Surrogate-model predictions

Within ML-r2SCAN+rVV10, the HfMo2(100) [Fd-3m]/LaCuO3(10-14) [R-3c] interface is found to have a work of separation of 5.63 J/m².
Pm-3m BaSnO3(110) on Pm-3m Ca3BiN(110) was studied in ML-r2SCAN+rVV10, where its work of separation equals 1.2 J/m².
Within ML-r2SCAN+rVV10, the YSi2(001) [I4_1/amd]/Ti8C5(01-12) [R-3m] interface is found to have a work of separation of 2.86 J/m².
the HfH2(101) [I4/mmm]/Lu2Si2O7(010) [C2/m] interface was studied in ML-r2SCAN+rVV10 (remark: this method failed a lab check: work of separation), where its work of separation equals 1.06 J/m².
the Hf(0001) [P6_3/mmc]/SrZrO3(001) [Pnma] interface was studied in ML-r2SCAN+rVV10 (remark: this method failed a lab check: work of separation), where its work of separation equals 2.49 J/m².
the BaSe(100) [Fm-3m]/KHgF3(100) [Pm-3m] interface was studied in ML-r2SCAN+rVV10, where its work of separation equals 1.77 J/m².
Within ML-r2SCAN+rVV10, Pm-3m SmRh(100) on Fd-3m Lu2Ti2O7(110) (remark: this method failed a lab check: work of separation) is found to have a work of separation of 1.72 J/m².
the NaMgF3(101) [Pnma]/Sr2ZnN2(001) [I4/mmm] interface was studied in ML-r2SCAN+rVV10, where its work of separation equals 1.78 J/m².
Within ML-r2SCAN+rVV10, the WC(10-10) [P-6m2]/AlGaAs2(100) [P-4m2] [zincblende (110)] interface (remark: this method failed a lab check: work of separation) is found to have a work of separation of 2 J/m².
Within ML-r2SCAN+rVV10, I4/mmm Ca4As2O(001) on F-43m InAs(100) is found to have a work of separation of 0.93 J/m².
Sb(0001) on a ReB2(11−20) substrate was studied in ML-r2SCAN+rVV10 (remark: this method has passed no lab check, and failed one on pairs that react), where its work of separation equals 1.91 J/m².
Ta(110) on a RuSi(110) substrate was studied in ML-r2SCAN+rVV10 (remark: this method has passed no lab check, and failed one on pairs that react), where its work of separation equals 4.56 J/m².
the MoC(10-10) [P-6m2]/VNi3(112) [I4/mmm] interface was studied in ML-r2SCAN+rVV10, where its work of separation equals 5.47 J/m².
Within ML-r2SCAN+rVV10, Fm-3m Pd(110) on Fm-3m Al(110) is found to have a work of separation of 5.77 J/m².
the PtCoO2(01-12) [R-3m]/CoAl(110) [Pm-3m] interface was studied in ML-r2SCAN+rVV10, where its work of separation equals 2.97 J/m².
Within ML-r2SCAN+rVV10, the TiGa3(112) [I4/mmm]/Cu3VS4(100) [P-43m] interface (remark: this method failed a lab check: work of separation) is found to have a work of separation of 1.46 J/m².